Estimates, from a fitted model

# ML-estimated Debye temperature θ_D [K]; ML-estimated volume per atom [Å³]; ML-estimated thermal conductivity κ [W/(m K)]
Cu<sub>3</sub>V<sub>3</sub>O: 400 11.86 3.76
ZnSi<sub>13</sub>C<sub>2</sub>: 650 17.18 15.5
Ni<sub>2</sub>KP<sub>2</sub> (No. 139): 280 18.51 18.1
Al<sub>3</sub>Li<sub>3</sub>Si<sub>2</sub>Ge<sub>3</sub>O<sub>16</sub>: 670 10.14 4.51
Nb<sub>7</sub>B<sub>8</sub>Se<sub>3</sub>: 580 12.50 22.6
P4/mbm Mn2.56Ni0.1Rh5B2: 360 12.18 14.4
CaFe<sub>2</sub>As<sub>1.98</sub>P<sub>0.02</sub>: 250 17.16 3.01
TaPtSi<sub>0.9</sub>B<sub>0.1</sub>: 310 14.74 6.7
Cu<sub>2</sub>Ga<sub>2</sub>La<sub>3</sub>N<sub>3</sub>: 320 17.30 10.3
Mo<sub>5</sub>Sn<sub>1.6</sub>P<sub>1.4</sub>: 340 15.80 13.4
ZnEu<sub>3</sub>SrO<sub>6</sub>: 350 14.16 3.00
Cd<sub>6</sub>Mn<sub>3</sub>Eu<sub>3</sub>As<sub>8</sub>: 220 23.8 1.77
BaO<sub>2</sub>N<sub>6</sub>H<sub>4</sub>: 260 11.30 1.46
Na<sub>2</sub>Cs<sub>2</sub>SiO<sub>4</sub>: 280 17.32 0.88
NiSn2: 240 19.43 52
Ru<sub>4</sub>Cu<sub>3</sub>SrO<sub>12</sub>: 500 10.39 6.0
GaMn<sub>3</sub>As: 320 14.69 6.4
Mg<sub>3</sub>CaSe<sub>4</sub>: 340 22.3 2.86
GeMn<sub>3</sub>Au (No. 198): 290 15.25 8.2
CrZnCa<sub>2</sub>Si<sub>2</sub>O<sub>10</sub>: 490 12.24 1.99
CaOs4Sb12: 270 23.5 2.18
Mo<sub>3</sub>Sr<sub>2</sub>As<sub>2</sub>O<sub>2</sub>: 300 17.66 5.5
Ir<sub>2</sub>Al: 320 14.12 13.2
Ni2SiSe4: 260 18.78 3.30